## cubic MgCd7Te8 (No. 216), Li incorporated on the Mg sublattice
ML-r2SCAN+rVV10 with HSE06 band edges results
remark: further charges may be stable
(0/-) CTL above the VBM: 0.1 eV

## rhombohedral Mg2BrCl3 (No. 166), S incorporated on the Cl sublattice
ML-DD-RSH-CAM results
remark: further charges may be stable
(0/-) CTL above the VBM: 3.7 eV

## ilmenite-type CaSnO3, N incorporated on the O sublattice
ML-r2SCAN with HSE06 band edges results
remark: further charges may be stable
(0/-) CTL above the VBM: 2.8 eV

## monoclinic Rb2CdP2Se6 (No. 14), native Se interstitial
ML-r2SCAN+rVV10 with HSE06 band edges results
remark: further charges may be stable
(0/-) CTL above the VBM: 2.0 eV

## MoO3 (P21/m), Ho on Mo's site
ML-HSE06 results
remark: further charges may be stable; 4f levels left out
(0/-) CTL above the VBM: 2.1 eV

## monoclinic Ra5SnSb2Te9 (No. 11), Sn-on-Te antisite defect
ML-HSE06 results
remark: further charges may be stable
(0/-) CTL above the VBM: 0.7 eV

## orthorhombic Cu3SbS3 (No. 62), Cu monovacancy
ML-HSE06 results
remark: further charges may be stable
(0/-) CTL above the VBM: 0.0 eV

## cubic BaF2 (No. 225), K incorporated on the Ba sublattice
ML-HSE06 results
remark: further charges may be stable
(0/-) CTL above the VBM: 1.3 eV